Within ML-DFT-r2SCAN, SrY2MgO5 (Pnma) is found to have a Fröhlich α (holes) of 4.6.